Output of a DFT surrogate for real and hypothetical materials:

At the ML-r²SCAN level, Ti2NiAuN (P4/mmm, tetragonal) shows a spin polarisation of current of -7 %.

At the ML-r²SCAN+U level, Sr2MnBiO6 (I4/m, tetragonal) shows a spin polarisation of current of 47 %.

According to ML-r²SCAN, Ta3CrGa2C2 (P3m1, trigonal) has a spin polarisation of current of -8 %.

According to ML-r²SCAN, CoAuAs (P4/nmm, tetragonal) has a spin polarisation of current of 24 %.